Estimates for ideal, clean interfaces

Compound  Method  Remark  Result
hexagonal TaB₂(101̄1)/hexagonal Co(101̄1) junction  surrogate r2SCAN+rVV10  -  ideal work of separation (W_sep) 3.93 J/m^2
cubic MgAu(111)/face-centered cubic Pd(100) junction  surrogate r2SCAN+rVV10  -  ideal work of separation (W_sep) 3.14 J/m^2
SiO₂(101) [P4₁2₁2]/λ-LaBO₃(100) junction  surrogate r2SCAN+rVV10  -  ideal work of separation (W_sep) 2.77 J/m^2
I4/mcm Ta2Si(101) on Fm-3m Th(111)  surrogate r2SCAN+rVV10  -  ideal work of separation (W_sep) 3.23 J/m^2
R-3m NaInS2(10-14) on R-3m NaInSe2(01-12)  surrogate r2SCAN+rVV10  -  ideal work of separation (W_sep) 0.31 J/m^2
bct In(101)/tetragonal BaTe₃(100) junction  surrogate r2SCAN+rVV10  this method failed a lab check: work of separation  ideal work of separation (W_sep) 0.93 J/m^2
Pm-3m TbMg(100) on R-3m CuGaO2(01-12)  surrogate r2SCAN+rVV10  this method failed a lab check: work of separation  ideal work of separation (W_sep) 2.72 J/m^2
hexagonal LiPd(101̄0)/orthorhombic Ca₂Ge(100) junction  surrogate r2SCAN+rVV10  this method failed a lab check: work of separation  ideal work of separation (W_sep) 1.73 J/m^2
cubic HoTl(110)/cubic Ir(100) junction  surrogate r2SCAN+rVV10  -  ideal work of separation (W_sep) 4.48 J/m^2
hexagonal PtSn(101̄0)/tetragonal MnPd(001) junction  surrogate r2SCAN+rVV10  -  ideal work of separation (W_sep) 2.95 J/m^2
tetragonal PbClF(001)/monazite-type LaVO₄(010) junction  surrogate r2SCAN+rVV10  -  ideal work of separation (W_sep) 0.46 J/m^2
tetragonal ZrH₂(101)/rhombohedral NiS(112̄0) junction  surrogate r2SCAN+rVV10  -  ideal work of separation (W_sep) 2.11 J/m^2
bcc Cs(100)/tetragonal ZrAl₃(001) junction  surrogate r2SCAN+rVV10  -  ideal work of separation (W_sep) 0.64 J/m^2
Pm-3m NiAl(111) on I4/mcm CoSn2(110)  surrogate r2SCAN+rVV10  -  ideal work of separation (W_sep) 2.52 J/m^2
orthorhombic Pd₂B(110)/tetragonal Nb₄O₅(100) junction  surrogate r2SCAN+rVV10  -  ideal work of separation (W_sep) 3.03 J/m^2
tetragonal Cu₂CdSiTe₄(001)/orthorhombic RuP₂(101) junction  surrogate r2SCAN+rVV10  -  ideal work of separation (W_sep) 1.2 J/m^2
tetragonal RbN₃(001)/tetragonal CdZnTe₂(112) [zincblende (110)] junction  surrogate r2SCAN+rVV10  -  ideal work of separation (W_sep) 0.46 J/m^2
R-3c NaNO3(10-14) on I4/mmm Ba4Sb2O(001)  surrogate r2SCAN+rVV10  -  ideal work of separation (W_sep) 0.48 J/m^2
Fm-3m Cu(111) on Fm-3m RbI(110)  surrogate r2SCAN+rVV10  this method failed a lab check: work of separation  ideal work of separation (W_sep) 0.45 J/m^2
P-6m2 WN(10-10) on P4/nmm AgLaOS(102)  surrogate r2SCAN+rVV10  this method failed a lab check: work of separation  ideal work of separation (W_sep) 1.12 J/m^2
orthorhombic RuSb₂(101)/K2NiF4-type Ba₂ZrS₄(001) junction  surrogate r2SCAN+rVV10  -  ideal work of separation (W_sep) 0.89 J/m^2
Fm-3m TiC(100) on Cmcm CaAg(010)  surrogate r2SCAN+rVV10  -  ideal work of separation (W_sep) 1.61 J/m^2
La(111)–FeB-type TiSi(210) interface  surrogate r2SCAN+rVV10  this method has passed no lab check, and failed one on pairs that react  separation work 2.33 J/m^2
trigonal Ni₂In₃(0001)/trigonal TiTe₂(0001) junction  surrogate r2SCAN+rVV10  -  ideal work of separation (W_sep) 0.74 J/m^2